Surrogate-model predictions

1. c-Si, (Au_{Si}–Fe_{Si}) defect complex: ML-HSE06 hybrid DFT E_bind for (Au_{Si}-Fe_{Si})⁺ formed from Au_{Si}⁰ + Fe_{Si}⁺ (positive means attraction) 1.06 eV
2. zinc-blende SiGe [F-43m], Be on Si's site next to S on Ge's site, an ordered alloy: estimated HSE06 hybrid DFT E_bind for (Be_{Si}-S_{Ge})⁰ formed from Be_{Si}²⁻ + S_{Ge}²⁺ (positive means attraction) 1.91 eV
3. monoclinic HfO2 [P21/c], B on Hf's site next to interstitial F: estimated HSE06 hybrid DFT (remark: shallow levels aren't counted) (4−/3−) defect level below the bottom of the conduction band 0.08 eV
4. monoclinic ZrO2, interstitial Co (Co_{i}) diffusion, 2+ charge state: surrogate HSE06 hybrid DFT migration barrier 3.15 eV
5. bixbyite In2O3 [#206], (B_{In}–Be_{i}) defect complex: ML-predicted HSE06 hybrid DFT E_bind for Fermi level at the host's own trapped hole's level (positive means attraction) 0.59 eV
6. cubic BAs, (F_{As}–Y_{B}) defect complex: surrogate HSE06 hybrid DFT E_bind for EF at the VBM (positive means attraction) 1.82 eV
7. rutile TiO2 [#136], (As_{O}–Nb_{Ti}) defect complex: ML-predicted HSE06 hybrid DFT E_bind for (As_{O}-Nb_{Ti})⁶⁺ formed from As_{O}⁵⁺ + Nb_{Ti}⁺ (positive means attraction) -0.03 eV
8. alpha-GaN, (Cu_{Ga}–Be_{i}) defect complex: ML-HSE06 hybrid DFT (remark: shallow levels aren't counted) (0/+) defect level below the bottom of the conduction band 2.63 eV
9. BN [#216], (Nb_{B}–Zr_{B}) defect complex: surrogate HSE06 hybrid DFT (remark: shallow levels aren't counted) (2−/−) defect level above the top of the valence band 5.66 eV
10. InGaZnO4 [P2/m], Zr on Ga's site next to a vacancy of In, an ordered alloy: ML-predicted HSE06 hybrid DFT (remark: shallow levels aren't counted) (2−/−) defect level above the top of the valence band 1.23 eV
11. AlN [P63mc], Ar migration by the interstitial mechanism, wurtzite, charge 0: ML-predicted r2SCAN meta-GGA migration barrier 1.02 eV
12. 4H-SiC, (Cl_{C}–Te_{Si}) defect complex: ML-predicted HSE06 hybrid DFT E_bind for (Cl_{C}-Te_{Si})⁰ formed from Cl_{C}⁰ + Te_{Si}⁰ (positive means attraction) 1.66 eV
13. HfZrO4 [#7], (C_{Zr}–Ta_{Zr}) defect complex, an ordered alloy: surrogate HSE06 hybrid DFT (remark: shallow levels aren't counted) (−/+) defect level above the top of the valence band 4.22 eV
14. beta-Si3N4, (I_{N}–Na_{Si}) defect complex: ML-HSE06 hybrid DFT (remark: shallow levels aren't counted) (2−/−) defect level above the top of the valence band 4.44 eV
15. cubic Sc2O3 [Ia-3], interstitial Co next to interstitial Mn: ML-predicted HSE06 hybrid DFT E_bind for (Co_{i}-Mn_{i})⁵⁺ formed from Co_{i}²⁺ + Mn_{i}³⁺ (positive means attraction) -1.23 eV
16. rutile SnO2, (V_{Sn}–Li_{i}) defect complex: ML-estimated HSE06 hybrid DFT E_bind for neutral defects (positive means attraction) 2.81 eV